* Er2Pt4CuAs3 (#10): ML-r²SCAN absorption of a small sphere in water (400 to 700 nm) 15.5 μm²/μm³
* CaIr2Si (#141): ML-r²SCAN absorption of a small sphere in water (400 to 700 nm) 15.5 μm²/μm³
* Sc2Ag2Zn (Immm): ML-r²SCAN absorption of a small sphere in water (400 to 700 nm) 26.4 μm²/μm³
* InPaTe2 (P-3m1): ML-r²SCAN+rVV10 absorption of a small sphere in water (400 to 700 nm) 9.9 μm²/μm³
* Ba2Au2Sn (#15): ML-r²SCAN absorption of a small sphere in water (400 to 700 nm) 26.8 μm²/μm³
* Zr2MgRh3Sn4 (#115): ML-r²SCAN absorption of a small sphere in water (400 to 700 nm) 15.6 μm²/μm³
* Y3Sc6Ir8Pt2 (#160): ML-r²SCAN absorption of a small sphere in water (400 to 700 nm) 17.2 μm²/μm³
* Ta4InN2 (#166): ML-r²SCAN absorption of a small sphere in water (400 to 700 nm) 12.1 μm²/μm³
* Mn2Pd2PtAu2 (C2/m): ML-r²SCAN absorption of a small sphere in water (400 to 700 nm) 13.6 μm²/μm³
* Zr4ZnScC2 (P-6m2): ML-r²SCAN absorption of a small sphere in water (400 to 700 nm) 16.8 μm²/μm³
* Hf3Rh2NiO3 (P-62m): ML-r²SCAN absorption of a small sphere in water (400 to 700 nm) 14.2 μm²/μm³
* LaGa2Si2 (#129): ML-r²SCAN absorption of a small sphere in water (400 to 700 nm) 11.2 μm²/μm³
* Mg6Ag (#139): ML-r²SCAN absorption of a small sphere in water (400 to 700 nm) 6.13 μm²/μm³
* Sr2Ni2W3 (#12): ML-r²SCAN absorption of a small sphere in water (400 to 700 nm) 13.7 μm²/μm³
* ZrNiPtGe2 (#119): ML-r²SCAN absorption of a small sphere in water (400 to 700 nm) 14.1 μm²/μm³
* V6Sn2CTe (P4/mmm): ML-r²SCAN absorption of a small sphere in water (400 to 700 nm) 12.6 μm²/μm³
* Ti2FeN2 (#139): ML-r²SCAN absorption of a small sphere in water (400 to 700 nm) 15.3 μm²/μm³
* Li4In4Sn (#139): ML-r²SCAN+rVV10 absorption of a small sphere in water (400 to 700 nm) 9.8 μm²/μm³
* Sr3Ir2Pd2Bi4 (#164): ML-r²SCAN+rVV10 absorption of a small sphere in water (400 to 700 nm) 21.1 μm²/μm³
* HfPdMo (I-43m): ML-r²SCAN absorption of a small sphere in water (400 to 700 nm) 10.3 μm²/μm³
* TiSn5Sb (#123): ML-r²SCAN absorption of a small sphere in water (400 to 700 nm) 9.7 μm²/μm³
* PdPt2Al3 (#123): ML-r²SCAN absorption of a small sphere in water (400 to 700 nm) 30.4 μm²/μm³
* SrTa12Cu2SnB6 (#164): ML-r²SCAN absorption of a small sphere in water (400 to 700 nm) 13.3 μm²/μm³
* CaFeCoB2 (#119): ML-r²SCAN absorption of a small sphere in water (400 to 700 nm) 16.9 μm²/μm³
* Ir3Zn2Ga (#65): ML-r²SCAN absorption of a small sphere in water (400 to 700 nm) 17.8 μm²/μm³
* YSrZn (P4/nmm): ML-r²SCAN+rVV10 absorption of a small sphere in water (400 to 700 nm) 30.7 μm²/μm³
* Ta2NbAl2 (#127): ML-r²SCAN absorption of a small sphere in water (400 to 700 nm) 12.9 μm²/μm³
* TiMoSb4 (#8): ML-r²SCAN absorption of a small sphere in water (400 to 700 nm) 7.31 μm²/μm³
* NiAuGe (#216): ML-r²SCAN absorption of a small sphere in water (400 to 700 nm) 21.3 μm²/μm³
* AgCr2S4 (#10): ML-r²SCAN absorption of a small sphere in water (400 to 700 nm) 7.83 μm²/μm³
* TiPt5Ag (#123): ML-r²SCAN absorption of a small sphere in water (400 to 700 nm) 8.94 μm²/μm³
* VMoReFe (F-43m): ML-r²SCAN absorption of a small sphere in water (400 to 700 nm) 8.79 μm²/μm³